Values estimated by a neural network for known or invented materials.

WS2 (space group P63/mmc, No. 194), S-site As (As_S)
functional: ML-r²SCAN+rVV10 with HSE06 band edges
remark: further charges may be stable
(0/1−) acceptor level above the valence band: 0.07 eV

a-TiGeO4 on top of Ge
functional: ML-r²SCAN with hybrid band edges
remark: a learned potential made the glass; this method failed a lab check
conduction band offset (barrier for electrons): 1.63 eV